# Learned estimates of DFT results for possibly hypothetical materials (not simulated directly)

[ML-r²SCAN] molybdenum (Mo) (Im3̄m), dilute solid solution of rhodium: solution enthalpy referenced to the pure solute element = 0.60 eV
[ML-r²SCAN] palladium (Pd) (P6/mmm), dilute solid solution of iridium: solution enthalpy referenced to the pure solute element = 0.38 eV